Crystal	Space group	Method	Remark	Estimated band gap [eV]
Cs8VCoTe4S6	P-1	ML-DFT-HSE06	-	1.59
BaCa3Sc8Al4O4	P4/mmm	ML-DFT-HSE06	-	0.00
PtSiS	Pca21	ML-GW (G0W0@r2SCAN)	-	1.90
Ge2MoO5	P21/c	ML-DFT-HSE06	-	2.93
MgLa2S4	P2/m	ML-DFT-HSE06	-	2.03
Li6LaAs3	P1	ML-GW (G0W0@r2SCAN)	-	1.68
Fr2Cd2O2S	C2/m	ML-DFT-HSE06	-	2.36
Ra3Sr9N8	Cm	ML-DD-RSH-CAM	-	1.45
TmCu3I3Cl3	C2/m	ML-DFT-HSE06	4f levels left out	3.12
BeAl2SiO6	I41/amd	ML-DFT-HSE06	-	7.79
BiIn2O3F3	P2/c	ML-DFT-HSE06	-	3.49
(ErF3)(CF4)	P21/c	ML-HSE06+D3	4f levels left out	9.78
HgMgS2	Pnma	ML-DFT-HSE06	-	2.43
AgSeTe	C2/m	ML-DFT-HSE06	-	0.00
Ba8AuP5	I-4	ML-DFT-HSE06	-	1.48
Na2TlAsS4	Pmn21	ML-DFT-HSE06	-	2.54
Ge5S6	P-1	ML-HSE06+D3	-	1.86
Tl2BeTiS4	Pc	ML-DFT-HSE06	-	2.47
Na5H3Ti4O12	C2/m	ML-DFT-HSE06	-	4.63
Sr3Mo4PbO16	I41/amd	ML-DFT-HSE06	-	4.68
V5H11CoClO7S	P21	ML-DFT-HSE06	-	2.46
BaInSnH	P3m1	ML-DFT-HSE06	-	0.76
KSrSmH6	Cc	ML-DFT-HSE06	4f levels left out	3.65
NaCrIO6	C2	ML-DFT-HSE06	-	2.86